ML estimates for known or invented materials.

When Te₈H₁₂FeN₂O₄S (#26) is calculated with ML-r2SCAN+rVV10, the Θ_CW is -52 K.